Machine-learning estimates for known or invented materials (not simulated directly).

[ML-r2SCAN] Mg3La on InAlP2(110): interfacial energy γ = -0.9 J/m2
[ML-r2SCAN+rVV10] Cr4TiS8 (P-3m1): ħω_p = 0.6 eV
[ML-PBEsol] (101)-oriented BeIn16Ge7Te32 surface (I-4): E_surf = 0.2 J/m2
[ML-r2SCAN] glassy Nb42N33Ta25 (remark: a learned potential made the glass): energy of formation ΔE_f = -0.6 eV atom⁻¹